These calculated values have been blurred a little, so none is exact

According to approximate HSE06, a single O interstitial directly beside substitutional Ti on the Hf site in m-HfO2 has a position of the +2/+1 level above the VBM of 0.98 eV.